# Output of a DFT surrogate for real and hypothetical materials (not first-principles results)

monoclinic SrGd4CuS6O6 (space group P2_1/m, #11); ML-HSE06 hybrid DFT; estimated electronic band gap 0.7 eV
triclinic C17H13ClBr2O (space group P-1, #2); ML-HSE06 hybrid DFT; estimated electronic band gap 3.7 eV